Approximate values: calculated results with some random noise added.

Method: approximate DFT-r2SCAN; property: binding energy of the solute-vacancy pair (positive when bound); structure: vacancy-mediated molybdenum diffusion on the titanium sublattice in hcp Ti; value: 0.12 eV.
Going by approximate DFT-r2SCAN, the binding energy of the solute-vacancy pair (positive when bound) for vacancy-mediated silicon diffusion on the titanium sublattice in hcp Ti should be about 0.19 eV.
Approximate DFT-r2SCAN binding energy of the solute-vacancy pair (positive when bound) for vacancy-mediated ruthenium diffusion on the aluminum sublattice in fcc Al: about 0.07 eV.
For vacancy-mediated manganese diffusion on the molybdenum sublattice in bcc Mo, the binding energy of the solute-vacancy pair (positive when bound) expected from approximate DFT-r2SCAN is 0.0 eV.
Turning to Pt migration by the vacancy mechanism in Ni (Fm-3m, fcc, on Ni's site, paired with a vacancy of Ni), the approximate DFT-r2SCAN binding energy of the solute-vacancy pair (positive when bound) amounts to 0.1 eV.
Question: For vacancy-mediated titanium diffusion on the iridium sublattice in fcc Ir, what is the binding energy of the solute-vacancy pair (positive when bound) in approximate DFT-r2SCAN? Answer: about -0.27 eV.
In the case of vacancy-mediated tantalum diffusion on the iridium sublattice in fcc Ir, the binding energy of the solute-vacancy pair (positive when bound) from approximate DFT-r2SCAN is -0.26 eV.
